Output of a DFT surrogate for possibly hypothetical materials (not simulated directly).

| Formula | Space group | System | Theory | Remark | Result |
|---|---|---|---|---|---|
| a-Hf0.8Al0.12Zr0.08O1.36N0.38 | - | - | ML-r²SCAN+rVV10 | a learned potential made the glass | ρ 8.9 g/cm3 |
| ε-GaSe(0001)/PbTe(110) heterointerface | - | - | ML-r²SCAN+rVV10 with HSE06 band edges | - | barrier height for holes going from GaSe to PbTe -0.7 eV |
| KCl(100)/Si2N2O(110) heterointerface | - | - | ML-r²SCAN+rVV10 with HSE06 band edges | - | barrier height for holes going from KCl to Si2N2O -1.2 eV |
| C15H10ClNO2 | P-1, no. 2 | - | ML-r²SCAN+rVV10 and HSE06 | - | optical dielectric constant 3.2 |
| Zr4Mn4Tl3Pd4 | Immm, no. 71 | neutral Zr-site vacancy (V_Zr), Zr-rich | ML-r2SCAN | - | ΔEf 1.9 eV |
| La4Cu3Al | Pmm2 | - | ML-r2SCAN | - | free-carrier plasma frequency 2.7 eV |
| AgScS2 | I-42d, no. 122 | Sc-site vacancy (V_Sc) | ML-r²SCAN with HSE06 band edges | further charges may be stable | ε(0/+) − Ev 0.7 eV |
| SrMg3SiN4 | I41/a, no. 88 | Li on the Mg site (Li_Mg) | ML-HSE06 | further charges may be stable | ε(-/0) − Ev 0.5 eV |
| TiAl/β-Ga2O3(001) interface | - | - | ML-r²SCAN with HSE06 band edges | this method failed a lab check | Schottky barrier height for electrons -0.1 eV |
| NaNi2TeO6 | R3, no. 146 | - | ML-HSE06 | - | estimated VBM–CBM gap 1.9 eV |
| melt-quenched amorphous Si0.69B0.31:H (16 at.% H, 2.285 g/cc) | - | - | ML-r²SCAN+rVV10 | a learned potential made the glass | Young modulus 120 GPa |
| LiFeSe2 | P1, no. 1 | - | ML-r²SCAN+rVV10 | - | average electron effective mass 5 mₑ |